Values estimated by a neural network (not calculations).

With ML-r²SCAN, we obtain for the (11-1) surface of Rb2SnS3 (space group C2/m) an ionization energy of 4.92 eV.